Properties predicted by machine learning for known or invented materials

[ML-DFT-r2SCAN] Zr2Rh3Pt (space group P4/mmm): CIELAB lightness = 78.0
[ML-DFT-r2SCAN] Mg3Ga2Sn2 (space group C2/m): CIELAB lightness = 81.9
[ML-r²SCAN+rVV10] CdIn6Sn3Bi2As4 (space group I-4): CIELAB lightness = 71.1
[ML-DFT-r2SCAN] Pd6Ir2Cu (space group C2/m): CIELAB lightness = 88.8
[ML-DFT-r2SCAN] Ca6Tc6P (space group Immm): CIELAB lightness = 76.6
[ML-DFT-r2SCAN] HfIn14Cu (space group P4/mmm): CIELAB lightness = 92.8
[ML-DFT-r2SCAN] BaCaPt2Sn4 (space group Amm2): CIELAB lightness = 73.7
[ML-DFT-r2SCAN] ThYPtGa (space group Amm2): CIELAB lightness = 77.8
[ML-DFT-r2SCAN] PtAuZn2 (space group I4/mmm): CIELAB lightness = 81.0
[ML-DFT-r2SCAN] Rh4Mg3Ge (space group I4/mmm): CIELAB lightness = 78.0
[ML-DFT-r2SCAN] TaTiCuZn (space group P4mm): CIELAB lightness = 77.3
[ML-DFT-r2SCAN] Mn2CrAl (space group Fm-3m): CIELAB lightness = 71.8